Approximate values from a learned model.

Calculations on the YH2(111)/Ge2As2Te5(0001) interface with ML-r2SCAN+rVV10 with HSE06 band edges (remark: this method failed a lab check) yield an n-type Schottky barrier of -0.1 eV.

Calculations on the CaAg(001)/PdS(001) interface with ML-r2SCAN+rVV10 with HSE06 band edges (remark: this method failed a lab check) yield an n-type Schottky barrier of -0.2 eV.

Calculations on the CuTe(001)/BeO(0001)A interface with ML-r2SCAN+rVV10 with HSE06 band edges (remark: this method failed a lab check) yield an n-type Schottky barrier of 5.6 eV.

Calculations on the Ni2Si(100)/BaHfN2(001) interface with ML-r2SCAN+rVV10 with HSE06 band edges (remark: this method failed a lab check) yield an n-type Schottky barrier of 0.6 eV.

Calculations on the WN(0001)/InSe(0001) (P-6m2) interface with ML-r2SCAN+rVV10 with HSE06 band edges (remark: this method failed a lab check) yield an n-type Schottky barrier of 0.5 eV.

Calculations on the RuAl(100)/BeS(110) interface with ML-r2SCAN+rVV10 with HSE06 band edges (remark: this method failed a lab check) yield an n-type Schottky barrier of 1.8 eV.

Calculations on P63/mmc V2GaC(0001) on P21/c SrNb2O6(010) with ML-r2SCAN+rVV10 with HSE06 band edges (remark: this method failed a lab check) yield an n-type Schottky barrier of 0.4 eV.

Calculations on the MgAu(110)/NaCl(100) interface with ML-r2SCAN+rVV10 with HSE06 band edges (remark: this method failed a lab check) yield an n-type Schottky barrier of 2.2 eV.

With ML-r2SCAN+rVV10 with HSE06 band edges, we obtain for the hexagonal NbN(10-11)/BaNiF6(10-10) interface (remark: this method failed a lab check) an n-type Schottky barrier of 0.4 eV.

Calculations on the Al(111)/NaN3(11-20) interface with ML-r2SCAN+rVV10 with HSE06 band edges (remark: this method failed a lab check) yield an n-type Schottky barrier of 1.8 eV.

Calculations on R-3m Bi4Se3(0001) on R-3m KErS2(10-14) with ML-r2SCAN+rVV10 with HSE06 band edges (remark: this method failed a lab check; 4f levels left out) yield an n-type Schottky barrier of 2.0 eV.

Calculations on the Nb3Te(111)/Rh2O3(001) interface with ML-r2SCAN+rVV10 with HSE06 band edges (remark: this method failed a lab check) yield an n-type Schottky barrier of 0.9 eV.